Properties predicted by machine learning for known or invented materials (not calculations).

Pr0.9Sc0.1O1.5/4H-SiC interface by ML-r2SCAN with hybrid band edges (remark: a learned potential made the glass; this method failed a lab check; 4f levels left out) → electron barrier -0.13 eV
Sn0.9Zr0.1O2/Ge interface by ML-r2SCAN with hybrid band edges (remark: a learned potential made the glass; this method failed a lab check) → electron barrier -0.46 eV
Ga0.8Nd0.2O1.5/SiGe3 interface by ML-r2SCAN with hybrid band edges (remark: a learned potential made the glass; this method failed a lab check; 4f levels left out) → electron barrier 0.66 eV
Nb0.7Be0.3Te2.05/4H-SiC interface by ML-r2SCAN with hybrid band edges (remark: a learned potential made the glass; this method failed a lab check) → electron barrier 0.47 eV
Sc0.6Tb0.4O1.5/GaN interface by ML-r2SCAN with hybrid band edges (remark: a learned potential made the glass; this method failed a lab check; 4f levels left out) → electron barrier 1.56 eV
Al0.5Ti0.5O0.39N0.91/InP interface by ML-r2SCAN with hybrid band edges (remark: a learned potential made the glass; this method failed a lab check) → electron barrier 1.07 eV
Hf0.9Ga0.1O1.19N0.51/GaN interface by ML-r2SCAN with hybrid band edges (remark: a learned potential made the glass; this method failed a lab check) → electron barrier 1.11 eV
Ti0.8Zr0.2O2/4H-SiC interface by ML-r2SCAN with hybrid band edges (remark: a learned potential made the glass; this method failed a lab check) → electron barrier -0.36 eV
SnS1.22N0.52/4H-SiC interface by ML-r2SCAN with hybrid band edges (remark: a learned potential made the glass; this method failed a lab check) → electron barrier -0.34 eV
TmO0.33N0.78/4H-SiC interface by ML-r2SCAN with hybrid band edges (remark: a learned potential made the glass; this method failed a lab check; 4f levels left out) → electron barrier -0.61 eV
Ta0.8Hf0.2O2.4/single-layer MoS2 interface by ML-r2SCAN with hybrid band edges (remark: a learned potential made the glass; this method failed a lab check) → electron barrier 1.28 eV
Ca0.7Ti0.3O1.3/Si interface by ML-r2SCAN with hybrid band edges (remark: a learned potential made the glass; this method failed a lab check) → electron barrier 1.33 eV
YSmO3/GaN interface by ML-r2SCAN with hybrid band edges (remark: a learned potential made the glass; this method failed a lab check; 4f levels left out) → electron barrier 1.30 eV
Al0.8In0.2O1.5/GaAs interface by ML-r2SCAN with hybrid band edges (remark: a learned potential made the glass; this method failed a lab check) → electron barrier 0.74 eV
amorphous Si0.7Ta0.3O2.15 on monolayer WS2 by ML-r2SCAN with hybrid band edges (remark: a learned potential made the glass; this method failed a lab check) → electron barrier 1.43 eV
amorphous Hf0.7Al0.3O1.85 on InGaAs2 by ML-r2SCAN with hybrid band edges (remark: a learned potential made the glass; this method failed a lab check) → electron barrier 3.02 eV
Er2Ti2O7/single-layer WS2 interface by ML-r2SCAN with hybrid band edges (remark: a learned potential made the glass; this method failed a lab check; 4f levels left out) → electron barrier 1.52 eV
Sn0.7Ti0.3O2/SiGe3 interface by ML-r2SCAN with hybrid band edges (remark: a learned potential made the glass; this method failed a lab check) → electron barrier -0.10 eV
Al0.7Si0.3ON0.43/InGaAs2 interface by ML-r2SCAN with hybrid band edges (remark: a learned potential made the glass; this method failed a lab check) → electron barrier 3.14 eV
Hf0.8In0.2O1.9/4H-SiC interface by ML-r2SCAN with hybrid band edges (remark: a learned potential made the glass; this method failed a lab check) → electron barrier -0.03 eV
P0.8Zr0.2O2.4/Si interface by ML-r2SCAN with hybrid band edges (remark: a learned potential made the glass; this method failed a lab check) → electron barrier 3.26 eV
Hf0.6Ga0.4O1.1N0.47/InGaP2 interface by ML-r2SCAN with hybrid band edges (remark: a learned potential made the glass; this method failed a lab check) → electron barrier 1.23 eV
amorphous Ti1O1.45N0.36 on monolayer MoTe2 by ML-r2SCAN with hybrid band edges (remark: a learned potential made the glass; this method failed a lab check) → electron barrier -0.15 eV
amorphous Be0.9Y0.1O1.05 on InGaAs2 by ML-r2SCAN with hybrid band edges (remark: a learned potential made the glass; this method failed a lab check) → electron barrier 3.81 eV
YO0.91N0.39/InGaAs2 interface by ML-r2SCAN with hybrid band edges (remark: a learned potential made the glass; this method failed a lab check) → electron barrier 1.84 eV
amorphous Al0.6Mg0.4O1.3 on 4H-SiC by ML-r2SCAN with hybrid band edges (remark: a learned potential made the glass; this method failed a lab check) → electron barrier 0.69 eV
P0.8Zr0.2O2.4/GaN interface by ML-r2SCAN with hybrid band edges (remark: a learned potential made the glass; this method failed a lab check) → electron barrier 4.12 eV
MgO0.86N0.1/4H-SiC interface by ML-r2SCAN with hybrid band edges (remark: a learned potential made the glass; this method failed a lab check) → electron barrier -0.79 eV
Si0.7Hf0.3O1.71N0.19/GaN interface by ML-r2SCAN with hybrid band edges (remark: a learned potential made the glass; this method failed a lab check) → electron barrier 3.19 eV
P0.8Al0.2O2.3/GaN interface by ML-r2SCAN with hybrid band edges (remark: a learned potential made the glass; this method failed a lab check) → electron barrier 4.78 eV
Ho0.7Zr0.3O1.41N0.16/Si interface by ML-r2SCAN with hybrid band edges (remark: a learned potential made the glass; this method failed a lab check; 4f levels left out) → electron barrier 1.47 eV
Si0.8Ge0.2O2/single-layer MoSe2 interface by ML-r2SCAN with hybrid band edges (remark: a learned potential made the glass; this method failed a lab check) → electron barrier 2.03 eV